At the ML-r2SCAN+rVV10 level, ML SnSe/Al (100) shows an unrelaxed W_sep of 0.59 J/m².
At the ML-r2SCAN+rVV10 level, ML GaTe/Nb (110) shows an unrelaxed W_sep of 1.38 J/m².
At the ML-r2SCAN+rVV10 level, ML ZrS3/CoSi2 (110) shows an unrelaxed W_sep of 1.18 J/m².
According to ML-r2SCAN+rVV10, monolayer GaTe on Hf(0001) has an unrelaxed W_sep of 1.83 J/m².
At the ML-r2SCAN+rVV10 level, ML α-In2Se3 (tetrahedral In down)/1T-TaSe2 shows an unrelaxed W_sep of 0.25 J/m².
According to ML-r2SCAN+rVV10, ML TiS3/Pd (110) has an unrelaxed W_sep of 1.84 J/m².
According to ML-r2SCAN+rVV10, ML HfSe2/Cu (110) has an unrelaxed W_sep of 1.00 J/m².
At the ML-r2SCAN+rVV10 level, ML WSi2N4/Ru (10-10) shows an unrelaxed W_sep of 0.61 J/m².
According to ML-r2SCAN+rVV10, ML GaS/Ru (10-10) has an unrelaxed W_sep of 1.39 J/m².
At the ML-r2SCAN+rVV10 level, ML GaSe/ZrC (100) shows an unrelaxed W_sep of 0.48 J/m².
At the ML-r2SCAN+rVV10 level, ML SnS2/NbSe2 shows an unrelaxed W_sep of 0.24 J/m².
At the ML-r2SCAN+rVV10 level, ML PtS2/As (01-12) shows an unrelaxed W_sep of 0.37 J/m².